Estimates, from a fitted model

Sr3Sc2O5Br2 [I4/mmm]? ML-estimated bandgap is 5.26 eV.

Rb2SnBr5.55I0.45? ML-estimated bandgap is 2.28 eV.

Pd<sub>0.99</sub>B<sub>0.01</sub>? ML-estimated S-wave velocity is 1.9 km/s.

Hg1.4Zn0.6GeSe4? ML-estimated static permittivity is 14.4.